Rough figures, taken from calculations and perturbed at random.

For O on P's site in zinc-blende InP (F-43m), the approximate r²SCAN trap level Et − Ev (0/1+) is about 1.03 eV.
Approximate r²SCAN (VASP, unrelaxed, k points: 4) puts the impurity segregation energy from the bulk for a-Ti0.50(Si,Ge)0.50/Si0.5Ge0.5 contact sample #13 with Al_Ge at film site #1 (5 Ti + 1 Ge coordination) at about -0.67 eV.
Estimated ΔE relative to the closest pair (lowest found, q = -1, d = 4.47 Å) for a pair made of a Be dopant on a Ga site and an In dopant on a Ga site (Be(Ga)–In(Ga)) in β-Ga2O3 (approximate r²SCAN): about 0.2 eV.
If approximate HSE is used for C on Si's site next to interstitial Co in diamond cubic Si (Fd-3m), the resulting trap level Et − Ev (0/1+) is 0.16 eV.
Using approximate HSE, we find that the metastable trap depth Ec − Et (1+/2+) for a pair made of a B dopant on a Ga site and a Ga interstitial (B(Ga)–Ga(i)) in GaN is about 1.55 eV.
We consider Ge0.90625Sn0.09375/Al0.25Ga0.75As on Ge(110), for which the approximate HSE06 with spin–orbit coupling valence band offset ΔEv (positive if lower in the second layer) is about 0.70 eV.
System: a pair made of a Si dopant on an Al site and a Si dopant on an Al site (Si(Al)–Si(Al)) in AlN; functional: approximate HSE; trap level Et − Ev (0/2+): 4.71 eV.
Result for a pair made of an As substitutional and a Ge substitutional (As(C)–Ge(C)) in C (Fd-3m, #227) (remark: As_C–Ge_C(-1) has rearranged away from the named sites; the host may rearrange around As_C–Ge_C(-1)), approximate HSE level, binding energy Eb (As(C) (q = 0) + Ge(C) (q = 0) + e⁻ ⇌ (As(C)-Ge(C)) (q = -1), > 0 is attractive): about -0.16 eV.
Checked the approximate HSE06 with spin–orbit coupling electron barrier height shift for silicon contacted by amorphous Ti0.50Si0.50 (sample 10) with In in place of Si at site 1 of plane 5 (4 neighboring Si atoms) and got 1.1 eV.
Going by approximate r²SCAN+rVV10, the unrelaxed W_sep for 1L-WSSe (Se side down) in contact with Td-MoTe2 should be about 0.75 J m-2.
Based on approximate r²SCAN+rVV10 with HSE06 band edges, the conduction band offset ΔEc (positive if lower in the bottom layer) for a MoSTe/WSeTe van der Waals heterostructure is estimated at about 0.2 eV.
This section concerns a SnSe2/SnS2 van der Waals heterostructure, whose conduction band offset ΔEc (positive if lower in the bottom layer) in approximate r²SCAN+rVV10 with HSE06 band edges is -0.64 eV.
